Calculated results with some random noise added

compound, space group, system, theory, remark, result
hexagonal La2O3, -, Y_La-V_O complex, approximate HSE06, -, pair binding energy at total charge 0 0.03 eV
HfZrO4, Pc, "Ga on the Hf site paired with N on the O site, an ordered alloy", approximate HSE06, -, E_B (neutral) 1.57 eV
sinoite (Si2N2O), -, 1NN complex of the O monovacancy with interstitial H, approximate HSE06, the atom fills the vacancy, transition level for +1/-1 relative to the VBM 4.13 eV
alpha-Al2O3, R-3c, one N atom in place of a host O atom next to substitutional Cl on the O site, approximate HSE06, -, "+2/+1 level, VBM-referenced 0.76 eV"
C, Fd-3m, "F migration by the interstitial mechanism, diamond-cubic, charge +1", approximate HSE06, "The program warned of excitonic_instability at the lowest form or on the highest hop, so an electronic state may not be the lowest; At the highest saddle the closed shell isn't the lowest electronic state; If the spin changes on the way, to 2 unpaired electrons, the barrier in HSE06 could be as low as 4.49 eV", kinetic barrier to long-range diffusion (in all three dimensions) 4.73 eV
4H-SiC, -, "B on Si moving with a neighbouring V_Si with charge -2, unpaired electrons: 3", approximate r2SCAN, -, energy barrier for diffusion (excluding formation) (within the (0 0 1) plane) 2.9 eV
tetragonal SrTiO3, I4/mcm, "interstitial vanadium diffusion, net charge +5", approximate r2SCAN meta-GGA, -, migration barrier (in all three dimensions) 2.56 eV
InP, F-43m, "interstitial Mo [+1], zinc-blende, unpaired electrons: 5", approximate r2SCAN, The test that the top is a first-order saddle didn't settle, hopping barrier for long-range diffusion (in all three dimensions) 1.03 eV
zinc-blende GaP, F-43m, Mg at a site normally held by Ga with a vacant P site as its nearest neighbour, approximate HSE06, v_P can rearrange into a lower defect, fixed-charge binding energy (q = +2) 1.92 eV
zinc-blende GaAs, -, Sn at a site normally held by Ga directly beside Zn on the Ga sublattice, approximate HSE06, -, binding energy at E_F = the valence band's top 0.27 eV
monoclinic HfO2, -, Sc_Hf substitution beside S substituting for O, approximate HSE06, the host may rearrange around S_O–Sc_Hf(+7); S_O–Sc_Hf(+7) may not be converged; S_O(+8) may not be converged; a level of S_O–Sc_Hf may be missing, binding energy of the complex formed via S_O(+8) + Sc_Hf(-1) → S_O–Sc_Hf(+7) 2.2 eV
h-BN, -, C substituting for B paired with N in place of one B atom, approximate HSE06, -, thermodynamic +1/0 level above the valence band 3.12 eV
bulk 2H-WS2, -, complex of a carbon atom occupying a sulfur site and niobium on the tungsten site, approximate HSE06, -, binding energy at E_F = the conduction band's bottom -0.91 eV
"hafnon, HfSiO4", -, one Si atom in place of a host Hf atom immediately neighbouring Si substituting for Hf, approximate HSE06, -, transition level for +2/+1 relative to the VBM 0.91 eV
α-quartz SiO2, -, interstitial Li beside a vacancy on the Si site, approximate HSE06, v_Si(-3) may not be converged, energy gain upon v_Si(-3) + Li_i(+1) → v_Si–Li_i(-2) 5.53 eV
beta-Si3N4, P63/m, Ti on Si's site next to a vacancy of N, approximate HSE06, -, energy of the 0/-1 transition below the conduction band bottom 2.67 eV